# Output of a DFT surrogate (not simulated directly)

Within ML-r2SCAN meta-GGA, Mn₇Se₈ (space group No. 225) is found to have a C12 of 46 GPa.